Predictions of a model fitted to DFT.

ML-DFT-r2SCAN run on tetragonal CuAs5 (I4/mcm) finished: width of the hyperbolic region = 0.001 eV
ML-r2SCAN+U run on orthorhombic CuNiAuO4 (Imma) finished: phonon free energy Fph(1000 K) = -244 meV/atom
ML-r2SCAN+rVV10 run on monoclinic K4La2HfSc2TiS12 (C2/m), 300 K finished: c-axis lattice thermal conductivity = 1.05 W/m·K
ML-r2SCAN+rVV10 run on trigonal AgRh2Ir3Zn4Te8 (P-3) finished: E_coh per atom = 3.86 eV/atom
ML-DFT-r2SCAN run on Rb3CaTlPdF10 (Pmma) finished: shear wave velocity = 2.02 km s⁻¹
ML-r2SCAN+rVV10 shifted to the HSE06 gap run on C5H3N2S2 (P21) finished: 589 nm birefringence = 1.30
ML-r2SCAN+U shifted to the HSE06 gap run on monoclinic Ag4FeNbO6 (C2) finished: refractive index in the long-wavelength limit = 2.45
ML-r2SCAN+rVV10 run on orthorhombic MgAl2SiN4 (Pnma) finished: longitudinal sound velocity vL = 10.27 km s⁻¹